Rough figures, taken from calculations and perturbed at random

HfO2 (No. 29), zirconium-scandium pair (Zr_Hf–Sc_Hf)
functional: approximate HSE
association energy (Fermi level at the conduction band minimum, > 0 is attractive): -0.18 eV

monoclinic Ga2O3, gallium-nitrogen pair (Ga_i–N_O)
functional: approximate HSE
remark: N_O–Ga_i(+4) may not be converged
association energy (N_O⁺ + Ga_i³⁺ ⇌ (N_O–Ga_i)⁴⁺, > 0 is attractive): -0.62 eV

sapphire (Al2O3), zirconium-yttrium pair (Zr_Al–Y_Al)
functional: approximate HSE
association energy (Y_Al⁰ + Zr_Al⁰ ⇌ (Y_Al–Zr_Al)⁰, > 0 is attractive): 0.46 eV

3C-SiC (F-43m), interstitial H next to interstitial H
functional: approximate HSE
association energy (neutral defects, > 0 is attractive): 1.99 eV

monoclinic ZrO2 (No. 14), germanium-fluorine pair (Ge_Zr–F_O)
functional: approximate HSE
association energy (F_O⁺ + Ge_Zr⁰ ⇌ (F_O–Ge_Zr)⁺, > 0 is attractive): 0.7 eV

GaAs, vacancy-sulfur pair (V_Ga–S_As)
functional: approximate HSE
remark: v_Ga can rearrange into a lower defect
association energy (neutral defects, > 0 is attractive): 2.17 eV

molybdenite (MoS2) (No. 194), vacancy-oxygen pair (V_Mo–O_S)
functional: approximate HSE
association energy (O_S⁰ + V_Mo²⁻ ⇌ (O_S–V_Mo)²⁻, > 0 is attractive): 0.58 eV

Si, tin-bismuth pair (Sn_Si–Bi_Si)
functional: approximate HSE
association energy (neutral defects, > 0 is attractive): 0.46 eV

cubic diamond (C), aluminum-aluminum pair (Al_C–Al_C)
functional: approximate HSE
association energy (Al_C⁻ + Al_C⁻ ⇌ (Al_C–Al_C)²⁻, > 0 is attractive): -3.77 eV